K4FeTe3 (space group P-42m) | ML-r²SCAN and PBEsol+U | static ε_r: 8.4
KMgAsO₄ (space group P6₃) | ML-r2SCAN | high-frequency dielectric constant ε_∞: 2.42
crystalline Y₃Zr/a-ZrO₂ interface | ML-r2SCAN (remark: a learned potential made the glass; this method failed a lab check) | EWF: 3.50 eV
Cr(110)/Bi₂Se₃ monolayer junction | ML-r²SCAN+rVV10 with HSE06 band edges (remark: this method failed a lab check) | n-type Schottky barrier height: -0.47 eV
C2/m TaAs2(20-1) on Pnma YScO3(001) | ML-r²SCAN+rVV10 (remark: this method failed a lab check) | work of separation W_sep: 1.39 J m-2
Mo2CoAl3 (space group Pnma) | ML-r2SCAN | modulus of elasticity in shear: 107 GPa
MnCo6In5 (space group Cmmm), (101) surface | an ML model of the study of adsorption in HSE06 (starting from r²SCAN's structures) | HSE06 adsorption energy of CO: -2.10 eV
AgScSe₂ (space group P-3m1), Bi replacing Se (BiSe), at the defect's most favorable μ limit | ML-r²SCAN with HSE06 band edges (remark: further charges may be stable) | energy of defect formation with the Fermi level at the gap centre: 2.21 eV
amorphous Ga97La3 oxynitride with 36% N | an ML model of a learned potential | volumetric mass density: 4.53 g cm⁻³
CrNi₈Ir₂ (space group C2/m), neutral Cr-site vacancy (VCr), under chromium-rich conditions | ML-r2SCAN | E_f: 1.79 eV
HfZrGaBiPt₂ (space group I-42d), Pt-site vacancy (VPt) | ML-HSE06 (remark: further charges may be stable) | acceptor ionization energy (0/-): 0.86 eV
Na₃NbO₄ (space group C2/m), absolute temperature 300 K | ML-r2SCAN | κ_L (isotopically pure): 2.06 W m⁻¹ K⁻¹